Estimated by a model fitted to DFT

| compound | method | remark | work of separation [J/m²] |
|---|---|---|---|
| Ir(001) on Si2N2O(010) (sinoite structure) | ML-r2SCAN+rVV10 | this method failed its lab check | 2.8 |
| Na(110) on Nb-ended Nb2AlC(0001) (211 MAX structure) | ML-r2SCAN+rVV10 | this method has passed no lab check, and failed one on pairs that react | 1.5 |
| film of ZrW₂(100) on neodymium oxychloride (001) | ML-r2SCAN+rVV10 | this method failed a lab check: work of separation | 0.8 |
| magnesium fluoride (110)/CuPd(110) interface | ML-r2SCAN+rVV10 | this method failed a lab check: a work of adhesion's change between two substrates | 0.6 |
| Fm-3m Ag(110) on I-4 Ni3P(110) | ML-r2SCAN+rVV10 | - | 2 |
| film of tantalum arsenide (103) on PtTe(0001) | ML-r2SCAN+rVV10 | - | 0.7 |
| film of Ti₈Se₃(201̄) on Cr₃C(010) | ML-r2SCAN+rVV10 | - | 5.3 |
| film of Nb₃Au(100) on ZrW₂(110) | ML-r2SCAN+rVV10 | - | 5 |
| film of niobium carbide (100) on Hf₃Ge₂(100) | ML-r2SCAN+rVV10 | - | 2.9 |
| film of copper(110) on platinum(II) sulfide (100) | ML-r2SCAN+rVV10 | this method failed a lab check: work of separation | 2.6 |
| Fm-3m Ag(111) on Pm-3m LuPd(111) | ML-r2SCAN+rVV10 | - | 2.3 |
| Im-3m Fe(111) on C2/m AlNbO4(001) | ML-r2SCAN+rVV10 | this method failed a lab check: work of separation | 1.2 |
| film of dysprosium dihydride (111) on lanthanum oxytelluride (101) | ML-r2SCAN+rVV10 | this method failed a lab check: work of separation | 0.7 |
| film of hexagonal lanthanum(0001) on SrGa₄(101) | ML-r2SCAN+rVV10 | - | 2.7 |
| film of AlGaAs₂(100) [zincblende (110)] on barium stannate (110) | ML-r2SCAN+rVV10 | - | 2 |
| barium tungstate (101)/nickel monoaluminide (110) interface | ML-r2SCAN+rVV10 | this method failed a lab check: a work of adhesion's change between two substrates | 0.5 |